Please note that all values here are machine-learned estimates of the indicated method's results, not actual calculations or measurements. Some random noise has been added.

We consider the Ag (111)/MoB2 (01-12) boundary decorated with 10.4 boron atoms per square nanometre (remark: this method has passed no lab check, and failed one on pairs that react), for which the ML-estimated r2SCAN+rVV10 interfacial work of separation is 1.8 J m-2.
ML-estimated HSE06 | the Zr_i-V_La associate in A-lanthana | E_bind (energy cost of separating the pair) for neutral defects | 9.4 eV
Q: What is the ML-estimated r2SCAN best-site segregation energy for beryllium on the Ge sublattice at the Ge (111) face beneath a layer of Ru2Si (remark: an idealized interface)? A: -1.4 eV.
The ML-estimated HSE06 prediction for the binding energy (positive if they attract) (between neutral defects) of a substitutional Br impurity at the O site next to Au at an interstitial site (Br_O–Au_i) in cubic diindium trioxide is 0.21 eV.
In the ML-estimated r2SCAN+rVV10 description of the Al (111)/tetragonal zirconia-type HfO2 (001) stack with 11.0 fluorine atoms per square nanometre between the layers (remark: this method failed a lab check: a work of adhesion's change between two substrates), the interfacial work of separation is about 1.5 J m-2.
For the pairing energy for neutral pair from neutral constituents (positive if bound) for a vacancy of Hf next to Ga on Si's site in HfSiO4 (I41/amd), the ML-estimated HSE06 value is about -0.20 eV.
For the (Ag_{i}–Na_{Si}) defect complex in zinc-blende GeSi (ordered mixed crystal), the Eb for neutral defects (energy cost of separating the pair) at the ML-estimated HSE06 level of theory is 3.04 eV.
Within the ML-estimated HSE06 approximation, the sequential binding energy (energy with which the preformed neutral cluster holds one further neutral interstitial) for the chromium interstitial held at a complex of one vacancy and two Ga on adjoining lattice sites in germanium takes the value about 2.7 eV.
The interfacial work of separation (both surfaces relaxed, impurity retained by the one that binds it more strongly) that ML-estimated r2SCAN+rVV10 assigns to an overlayer of NiAl (110) on B-terminated ZrB2 (0001) with fluorine at a dose of 5.8e14 cm^-2 at the buried interface (remark: this method has passed no lab check, and failed one on pairs that react) is about 2.54 J m-2.
Going by ML-estimated r2SCAN, the segregation energy (minimum dopant energy over interface sites minus its energy within the semiconductor) for boron on a host lattice site placed at the GdSi (FeB type)-on-Si (110) interface (remark: an idealized interface) should be about -1.6 eV.
Our ML-estimated HSE06 estimate of the binding energy (positive if they attract) (between neutral defects) for the S–Bi complex (S_O–Bi_Si) in zircon-type hafnium orthosilicate is about 0.0 eV.
The incremental binding energy (separate cluster and interstitial minus the combined complex, all neutral) obtained with ML-estimated HSE06 for a single molybdenum interstitial held at a vacant site bordered by two Sn in substitutional positions in diamond-cubic Ge (Fd-3m) is 2.4 eV.
We report the ML-estimated HSE06 E_bind for neutral defects (energy cost of separating the pair) for Be on Si's site next to In on Si's site in beta-Si3N4 (P63/m) as 1.09 eV.
Within ML-estimated HSE06, the E_bind for neutral pair from neutral constituents (energy released on pairing) for Cu on B's site next to interstitial H in BN (F-43m) comes to 3.99 eV.
For a system consisting of Tl (0001)/B-terminated W2B (001) with a sheet density of 4.1e14 fluorine atoms per cm² between film and substrate (remark: this method has passed no lab check, and failed one on pairs that react), the ML-estimated r2SCAN+rVV10 interfacial work of separation is about 1.0 J m-2.
